Output of a DFT surrogate for materials that may not exist (not calculations):

Fe4AsP3 (Pmm2) by ML-DFT-r2SCAN => elastic constant (C33) 272 GPa